Approximate values: calculated results with some random noise added.

For reference, the approximate DFT-HSE06 transition level below conduction band (0/-1) for Sr on the La site in rhombohedral perovskite LAO is about 5.4 eV.
The migration barrier (along [0 0 1]) that approximate DFT-r2SCAN assigns to Heᵢ diffusion in β-silicon nitride (neutral charge state) is 0.4 eV.
With approximate DFT-r2SCAN, the transition level above valence band (0/-1) for C on O's site next to W on Hf's site in HfZrO4 (Pc, an ordered alloy) is 2.99 eV.
The segregation energy (from the interior of Si0.5Ge0.5) for P in place of Ge or Si at the interface of Si0.5Ge0.5 on Si(001) (1.69×10¹⁴ per cm²) (remark: the alloy is an ordered stand-in), according to approximate DFT-r2SCAN, is -0.11 eV.
Question: For the Ca–Zn complex (Ca_Ga–Zn_Ga) in wurtzite gallium(III) nitride, what is the binding energy (positive if they attract) (between neutral defects) in approximate DFT-HSE06? Answer: 0.41 eV.
Approximate r2SCAN+rVV10 with HSE06 band edges predicts the hole barrier for a cubic La(100) contact to tetragonal Sr₃Ti₂O₇(001) (remark: this method failed a lab check: a barrier's change between two metals on one substrate) to be about 3.78 eV.
The approximate DFT-HSE06 binding energy (positive if they attract) (between neutral defects) for the Al–vacancy complex (Al_Hf–V_O) in monoclinic hafnia (No. 14) is 4.17 eV.
The approximate DFT-HSE06 prediction for the transition level below conduction band (-2/-3) of the Y–vacancy complex (Y_Hf–V_O) in zircon-type hafnium orthosilicate is 0.5 eV.
